Estimated by a model fitted to DFT

Task: estimate the ML-estimated HSE06 result for the boron–hydrogen complex (B(W)–H(i)) in 2H-tungsten(IV) selenide.
Answer: pair binding energy for B(W)′ + H(i)^{•} ⇌ (B(W)–H(i))^{×} (positive if bound) 0.97 eV

Q: What does estimated HSE06 give for the vacancy–manganese complex (v(As)–Mn(i)) in cubic boron monoarsenide?
A: The pair binding energy for EF at midgap (positive if bound) is 2.57 eV.

Q: What does estimated HSE06 give for Sb on Si's site next to a vacancy of N in β-Si3N4 (P63/m)?
A: The pair binding energy for Sb(Si)^{•} + v(N)′ ⇌ (Sb(Si)–v(N))^{×} (positive if bound) is 3.43 eV.

Q: What does estimated HSE06 give for the arsenic–lutetium complex (As(Hf)–Lu(Hf)) in baddeleyite-type hafnium dioxide?
A: The pair binding energy for As(Hf)^{•} + Lu(Hf)′ ⇌ (As(Hf)–Lu(Hf))^{×} (positive if bound) is 0.45 eV.

Task: estimate the estimated HSE06 result for silicon-site beryllium next to silicon-site vanadium in 4H-carborundum.
Answer: pair binding energy for neutral pair from neutral constituents (positive if bound) 1.45 eV

Task: estimate the ML-predicted HSE06 result for P on Al's site next to interstitial H in α-Al2O3 (R-3c) (remark: shallow levels aren't counted).
Answer: trap level Et − Ev (3+/+) 3.68 eV

Q: What does ML-estimated HSE06 give for migration of the arsenic interstitial in fluorite-type calcium difluoride (q=+3)?
A: The migration barrier is 1.93 eV.

Q: What does ML-HSE06 give for the strontium–indium complex (Sr(In)–In(i)) in zinc blende indium(III) phosphide (F-43m, No. 216)?
A: The pair binding energy for Sr(In)′ + In(i)^{•••} ⇌ (Sr(In)–In(i))^{••} (positive if bound) is 1.52 eV.

Task: estimate the ML-predicted HSE06 result for the lithium–niobium complex (Li(Ti)–Nb(Ti)) in anatase titania (I4_1/amd, No. 141).
Answer: pair binding energy for Li(Ti)^{×} + Nb(Ti)^{•} ⇌ (Li(Ti)–Nb(Ti))^{•} (positive if bound) 0.16 eV

Task: estimate the ML-predicted HSE06 result for the arsenic–molybdenum complex (As(N)–Mo(Ga)) in alpha-gallium(III) nitride.
Answer: pair binding energy for As(N)^{×} + Mo(Ga)^{•} ⇌ (As(N)–Mo(Ga))^{•} (positive if bound) 0.53 eV

Task: estimate the surrogate HSE06 result for Hf on Ga's site next to Hf on Ga's site in β-Ga2O3 (C2/m).
Answer: pair binding energy for EF at the CBM (positive if bound) -0.32 eV

Q: What does ML-HSE06 give for the magnesium–sodium complex (Mg(Be)–Na(Be)) in wurtzite beryllia (P6_3mc, No. 186) (remark: shallow levels aren't counted)?
A: The trap level Et − Ev (0/-) is 1.45 eV.